Task: estimate the ML-r²SCAN result for melt-quenched amorphous Ta<sub>0.52</sub>Al<sub>0.27</sub>Mg<sub>0.21</sub>O<sub>1.393</sub>N<sub>0.348</sub> (remark: a learned potential made the glass).
Answer: estimated gap with tail states 2.93 eV

Task: estimate the ML-r²SCAN result for melt-quenched amorphous 55Al<sub>2</sub>O<sub>3</sub>–37.2SiO<sub>2</sub>–7.8TiO<sub>2</sub> (mol%) (remark: a learned potential made the glass).
Answer: estimated gap with tail states 3.29 eV

Q: What does ML-r2SCAN+D3 give for melt-quenched amorphous Ge<sub>14</sub>Sb<sub>3</sub>Te<sub>59</sub>S<sub>24</sub> (remark: a learned potential made the glass)?
A: The estimated gap without tail states is 1.13 eV.

Q: What does ML-r²SCAN give for melt-quenched amorphous 32.5Al<sub>2</sub>O<sub>3</sub>–62.3SiO<sub>2</sub>–5.3SrO (mol%) (remark: a learned potential made the glass)?
A: The estimated gap with tail states is 4.48 eV.

Q: What does ML-HSE06 give for melt-quenched amorphous Si<sub>0.93</sub>La<sub>0.07</sub>O<sub>0.983</sub>N<sub>0.655</sub> (remark: a learned potential made the glass)?
A: The estimated gap with tail states is 4.39 eV.

Task: estimate the ML-r²SCAN result for melt-quenched amorphous Si<sub>0.46</sub>Ta<sub>0.33</sub>Al<sub>0.21</sub>O<sub>1.073</sub>N<sub>0.658</sub> (remark: a learned potential made the glass).
Answer: estimated gap with tail states 2.54 eV

Task: estimate the ML-HSE06 result for melt-quenched amorphous La<sub>0.53</sub>Si<sub>0.47</sub>O<sub>1.487</sub>N<sub>0.165</sub> (remark: a learned potential made the glass).
Answer: estimated gap with tail states 4.85 eV

Q: What does ML-HSE06 give for amorphous Si50La31Ti19 oxide (remark: a learned potential made the glass)?
A: The estimated gap with tail states is 4.83 eV.

Task: estimate the ML-r²SCAN result for amorphous Sb49Ta46Al5 oxide (remark: a learned potential made the glass).
Answer: estimated gap with tail states 3.16 eV

Task: estimate the ML-r²SCAN result for amorphous Si65Mg20Y15 oxide (remark: a learned potential made the glass).
Answer: estimated gap with tail states 4.59 eV

Task: estimate the ML-r2SCAN+D3 result for melt-quenched amorphous Sb<sub>29</sub>Si<sub>14</sub>Se<sub>19</sub>Te<sub>38</sub> (remark: a learned potential made the glass).
Answer: estimated gap without tail states 1.29 eV

Q: What does ML-r2SCAN+D3 give for amorphous Si20Se51S29 (remark: a learned potential made the glass)?
A: The estimated gap without tail states is 2.15 eV.

Task: estimate the ML-HSE06 result for melt-quenched amorphous 68SiO<sub>2</sub>–32SrO (mol%) (remark: a learned potential made the glass).
Answer: estimated gap with tail states 5.39 eV

Task: estimate the ML-r²SCAN result for melt-quenched amorphous 46.4Al<sub>2</sub>O<sub>3</sub>–40MgO–13.6Sc<sub>2</sub>O<sub>3</sub> (mol%) (remark: a learned potential made the glass).
Answer: estimated gap with tail states 4.02 eV

Q: What does ML-HSE06 give for melt-quenched amorphous Ge<sub>24</sub>Ga<sub>8</sub>Si<sub>6</sub>Se<sub>62</sub> (remark: a learned potential made the glass)?
A: The estimated gap without tail states is 2.25 eV.

Task: estimate the ML-r2SCAN+D3 result for amorphous Ge34Ga8Te28Se30 (remark: a learned potential made the glass).
Answer: estimated gap without tail states 1.22 eV

Q: What does ML-HSE06 give for melt-quenched amorphous As<sub>22</sub>Se<sub>78</sub> (remark: a learned potential made the glass)?
A: The estimated gap without tail states is 2.16 eV.

Task: estimate the ML-r2SCAN+D3 result for amorphous Sb16Si15Ga7S62 (remark: a learned potential made the glass).
Answer: estimated gap without tail states 2.18 eV

Task: estimate the ML-HSE06 result for amorphous Si94Al6 oxynitride with 37% N (remark: a learned potential made the glass).
Answer: estimated gap with tail states 4.69 eV

Task: estimate the ML-HSE06 result for melt-quenched amorphous 57SiO<sub>2</sub>–43SrO (mol%) (remark: a learned potential made the glass).
Answer: estimated gap with tail states 5.35 eV

Task: estimate the ML-HSE06 result for melt-quenched amorphous Ge<sub>27</sub>Sb<sub>8</sub>Te<sub>65</sub> (remark: a learned potential made the glass).
Answer: estimated gap without tail states 1.20 eV

Q: What does ML-HSE06 give for melt-quenched amorphous 83GeO<sub>2</sub>–10.5Al<sub>2</sub>O<sub>3</sub>–6.4La<sub>2</sub>O<sub>3</sub> (mol%) (remark: a learned potential made the glass)?
A: The estimated gap with tail states is 4.82 eV.

Q: What does ML-HSE06 give for melt-quenched amorphous Mg<sub>0.94</sub>Al<sub>0.06</sub>O<sub>0.788</sub>N<sub>0.161</sub> (remark: a learned potential made the glass)?
A: The estimated gap with tail states is 3.17 eV.

Q: What does ML-HSE06 give for melt-quenched amorphous Ge<sub>50</sub>As<sub>7</sub>Te<sub>20</sub>S<sub>23</sub> (remark: a learned potential made the glass)?
A: The estimated gap without tail states is 1.51 eV.